# Surrogate-model predictions for known or invented materials

1L-ZrNCl/Nb(110) interface; ML-r²SCAN+rVV10; work of separation without relaxation 0.8 J/m²
1L-HfSe2/Ru(10-10) interface; ML-r²SCAN+rVV10; work of separation without relaxation 1.5 J/m²
1L-HfS2/Cu(100) interface; ML-r²SCAN+rVV10; work of separation without relaxation 1.1 J/m²
1L-ZrSe2/AuAl2(111) interface; ML-r²SCAN+rVV10; work of separation without relaxation 0.8 J/m²
1L-ZrS2/As(0001) interface; ML-r²SCAN+rVV10; work of separation without relaxation 0.3 J/m²
monolayer WSe2 on VN(100); ML-r²SCAN+rVV10; work of separation without relaxation 0.5 J/m²
1L-MoS2/AuIn2(111) interface; ML-r²SCAN+rVV10; work of separation without relaxation 0.5 J/m²
1L-MoS2/TiS2 interface; ML-r²SCAN+rVV10; work of separation without relaxation 0.3 J/m²
1L-PdSe2/NbSe2 interface; ML-r²SCAN+rVV10; work of separation without relaxation 0.3 J/m²
1L-WSSe (S side down)/graphite interface; ML-r²SCAN+rVV10; work of separation without relaxation 0.3 J/m²
1L-ZrS3/Pd(100) interface; ML-r²SCAN+rVV10; work of separation without relaxation 2.3 J/m²
monolayer MoSe2 on VN(100); ML-r²SCAN+rVV10; work of separation without relaxation 0.6 J/m²
1L-BiOI/PdBi2 interface; ML-r²SCAN+rVV10; work of separation without relaxation 0.3 J/m²
monolayer PtS2 on PdTe2; ML-r²SCAN+rVV10; work of separation without relaxation 0.3 J/m²
1L-MoSi2N4/Ag(110) interface; ML-r²SCAN+rVV10; work of separation without relaxation 0.4 J/m²
1L-phosphorene/Rh(111) interface; ML-r²SCAN+rVV10; work of separation without relaxation 3.8 J/m²
1L-ZrS2/NbN(100) interface; ML-r²SCAN+rVV10; work of separation without relaxation 1.7 J/m²
monolayer GeSe on RhTe2; ML-r²SCAN+rVV10; work of separation without relaxation 0.4 J/m²
1L-PdS2/PdBi2 interface; ML-r²SCAN+rVV10; work of separation without relaxation 0.4 J/m²
1L-WSSe (S side down)/Al(100) interface; ML-r²SCAN+rVV10; work of separation without relaxation 0.4 J/m²
monolayer WSe2 on Zn(10-10); ML-r²SCAN+rVV10; work of separation without relaxation 0.4 J/m²
1L-PbI2/HfN(100) interface; ML-r²SCAN+rVV10; work of separation without relaxation 1.7 J/m²
1L-MoTe2/PtTe2 interface; ML-r²SCAN+rVV10; work of separation without relaxation 0.3 J/m²
monolayer SnSe on Rh(110); ML-r²SCAN+rVV10; work of separation without relaxation 3.9 J/m²
1L-GaTe/Hf(0001) interface; ML-r²SCAN+rVV10; work of separation without relaxation 1.8 J/m²
monolayer WSSe (S side down) on Rh(110); ML-r²SCAN+rVV10; work of separation without relaxation 1.6 J/m²
1L-BiOCl/Rh(110) interface; ML-r²SCAN+rVV10; work of separation without relaxation 0.9 J/m²
1L-InSe/PdBi2 interface; ML-r²SCAN+rVV10; work of separation without relaxation 0.3 J/m²
1L-MoSe2/Cu3Au(111) interface; ML-r²SCAN+rVV10; work of separation without relaxation 0.8 J/m²
1L-PdSe2/NiAl(110) interface; ML-r²SCAN+rVV10; work of separation without relaxation 2.6 J/m²
1L-MoSi2N4/Td-MoTe2 interface; ML-r²SCAN+rVV10; work of separation without relaxation 0.3 J/m²
1L-WSi2N4/Ni(100) interface; ML-r²SCAN+rVV10; work of separation without relaxation 0.8 J/m²